Machine-learning estimates, not calculations

With ML-estimated hybrid DFT (HSE06), we obtain for the complex formed by oxygen at the arsenic position and zirconium at the boron position in cubic BAs an E$_b$ ((O$_\text{As}$–Zr$_\text{B}$)$^{+2}$ from O$_\text{As}^{+1}$ + Zr$_\text{B}^{+1}$, energy cost of separating the pair) of 0.8 eV. With ML-DFT (r2SCAN), we obtain for migration of the Lu$_\text{Zn}$–Va$_\text{Zn}$ pair in wurtzite ZnO (space group P6$_3$mc) (singly negative) a migration barrier of 1.34 eV. Calculations on the complex formed by molybdenum at the silicon position and sulfur at the nitrogen position in sinoite (Si$_2$N$_2$O) with ML-estimated hybrid DFT (HSE06) yield an E$_b$ (Fermi level in the middle of the gap, energy cost of separating the pair) of 0.52 eV. Calculations on diffusion of interstitial tungsten in orthorhombic YF$_3$ (space group Pnma) (net charge +6) with estimated hybrid DFT (HSE06) yield a migration barrier of 2.64 eV. With surrogate hybrid DFT (HSE06), we obtain for the complex formed by aluminum at the silicon position and magnesium at the carbon position in 4H-SiC an E$_b$ ((Al$_\text{Si}$–Mg$_\text{C}$)$^{0}$ from Al$_\text{Si}^{-1}$ + Mg$_\text{C}^{+1}$, energy cost of separating the pair) of 1.04 eV. With surrogate hybrid DFT (HSE06), we obtain for the complex formed by iron at the aluminum position and a manganese interstitial defect in wurtzite AlN an E$_b$ ((Fe$_\text{Al}$–Mn$_\text{i}$)$^{-1}$ from Fe$_\text{Al}^{-1}$ + Mn$_\text{i}^{0}$, energy cost of separating the pair) of 0.85 eV. With ML-estimated hybrid DFT (HSE06), we obtain for the complex formed by tungsten at the indium position and an indium self-interstitial in bixbyite In$_2$O$_3$ (remark: shallow levels aren't counted) a transition level (+3/+4) above E$_v$ of 1.82 eV. Calculations on the complex formed by a fluorine interstitial defect and a manganese interstitial defect in diamond cubic Si with ML-hybrid DFT (HSE06) (remark: shallow levels aren't counted) yield a donor level (0/+1) above E$_v$ of 0.61 eV.